Estimates, from a fitted model

Columns: ML-estimated bandgap [electron volts]; ML-estimated volume per atom [Å³]; ML-estimated electronic dielectric constant; ML-estimated bulk modulus [GPa]; ML-estimated Debye temperature [K]
DyBiW1.95Mo0.05O9: 3.2 13.82 4.9 99 320
monoclinic NaSrP3Cl3O6F3 (No. 12): 7.1 17.63 2.4 25.0 280
Ba3Hf3Se5S8: 1.9 25.8 6.5 40.1 210
Ta2ZnGeC2N8: 3.0 14.31 4.8 94 350
KYNi2Se4: 0.58 22.8 8 39.4 210
Sb5Te8Au: 0.31 30.9 36 35.8 160
Cd2As3F: 1.2 21.8 10 52 210
Y2Bi16Te14Se13: 0.32 31.0 24 41.5 170
GaCrO2: 1.7 11.89 5.6 125 450
Er0.3Tm0.7FeO3: 1.9 11.25 5.1 181 480
Na3AsSe4: 2.1 25.3 5.0 22.9 180
orthorhombic ZnAgGaS3 (No. 62): 2.7 20.9 5.6 68 280
Sn0.07Ca0.93S: 3.8 23.1 4.9 63 410
InH11S6Br2: 3.2 16.63 3.4 11.4 190
Sc6MoWS13: 1.2 19.75 8 79 360
Tl0.05Cs0.95CeSe2 (R-3m): 2.3 35.2 4.5 31.8 170
NaNb0.2Ta0.8Se2O7: 4.0 14.25 3.8 35.3 320
CsTi1.59W0.41O6: 3.1 14.96 4.2 88 360
As0.48GaSb0.52: 0.80 25.4 13 65 300
Na4.64Cr0.36TeO6: 2.6 12.18 3.0 71 450
Ni6In32S21: 0.9 22.2 11 52 230
La0.95Gd0.05P: 0.44 27.1 13 85 300
O4V0.1Rh0.9Ba2: 0.75 16.30 5.0 88 310
Bi4Se9O24: 3.7 14.89 4.4 33.7 240